Estimates for ideal, clean interfaces

- Os(0001)–YB2(10−11) interface: ML-predicted r2SCAN+rVV10 (remark: this method has passed no lab check, and failed one on pairs that react) ideal work of separation (W_sep) 4.08 J/m2
- P63/mmc Nb2GaC(0001) on P4/mmm CuAu(110): ML-predicted r2SCAN+rVV10 separation work 4.43 J/m2
- delafossite PtCoO2(01-12) on body-centered cubic Li(110): ML-predicted r2SCAN+rVV10 separation work 2.62 J/m2
- R-3m As(0001) on Fm-3m BaO(100): ML-predicted r2SCAN+rVV10 (remark: this method failed a lab check: work of separation) separation work 0.35 J/m2
- I4/mmm NbPd3(112) on R-3m As(0001): ML-predicted r2SCAN+rVV10 separation work 1.71 J/m2
- bcc Cr(111) on cubic CoSi2(111): ML-predicted r2SCAN+rVV10 separation work 3.66 J/m2
- Cr(110)–Ni2B(112) interface: ML-predicted r2SCAN+rVV10 (remark: this method has passed no lab check, and failed one on pairs that react) ideal work of separation (W_sep) 4.52 J/m2
- monoclinic As2Te3(001) on orthorhombic Sr2PdO3(001): ML-predicted r2SCAN+rVV10 separation work 0.41 J/m2